Properties predicted by machine learning for materials that may not exist (not first-principles results):

CaMn$_2$O$_4$ (Pbcn), Ca$_{Mn}$ by ML-DD-RSH-CAM (remark: further charges may be stable) → transition level ε(0/1+) measured from the VBM 1.29 eV
LiCr$_5$Te$_8$ (1 1 0) surface (F-43m) by ML-PBEsol → electron work function 4.97 eV
SiGe (110) with an In (101) overlayer by ML-r²SCAN+rVV10 (remark: this method failed a lab check) → work of separation (WoS) 1.43 J m-2
Ti8Al8Cu18IrRh (P3m1), (0001) surface by ML-r²SCAN → electron work function 4.33 eV
C26H26F2O2Cu (C2) by ML-r²SCAN+rVV10 → CBM effective mass 18.1 m_0
Al$_2$O$_3$/largely disordered AlZr interface by ML-r²SCAN (remark: a learned potential made the glass) → work of separation W$_{sep}$ without relaxation 2.75 J m-2
K6NiSi2O8 (P-1), (01-1) surface, from the bulk band edges by ML-r²SCAN+U → E$_{vac}$ − E$_{VBM}$ 3.11 eV
Cs2RbMgH5 (Immm) by ML-r²SCAN → shear modulus of elasticity 10.0 GPa
AlCuAg$_3$Pd$_5$Pt$_{14}$ (P-3m1) by ML-r²SCAN → bare plasma frequency ω$_{pl}$ 4.88 eV
amorphous Si$_{0.35}$Hf$_{0.34}$Ta$_{0.19}$La$_{0.12}$O$_{2.035}$ by ML-r²SCAN+rVV10 (remark: a learned potential made the glass) → modulus of elasticity in tension 88 GPa
ZrO$_2$/Ru$_3$Tl interface by ML-r²SCAN (remark: a learned potential made the glass; this method failed a lab check) → effective work function (EWF) 4.24 eV
La2Ni3Ru (R-3m) by ML-r²SCAN → formation energy per atom -0.23 eV/atom
GaAs (P6$_3$mc), H$_{i}$ by an ML model of the study of a defect (r²SCAN, against HSE06's band edges) (remark: further charges may be stable) → ΔH$_f$ of the defect at E$_F$ = E$_{VBM}$ + E$_g$/2 in its most favorable growth limit 2.23 eV
Ti4B3N (Pm-3m) by ML-r²SCAN → bare plasma frequency ω$_{pl}$ 3.69 eV
amorphous Ta$_{0.83}$Y$_{0.13}$La$_{0.04}$O$_{2.33}$ by ML-r²SCAN+rVV10 (remark: a learned potential made the glass) → modulus of elasticity in tension 92 GPa
NpTb2Se4 (Cmcm) by ML-r²SCAN+rVV10 → shear modulus of elasticity 32.6 GPa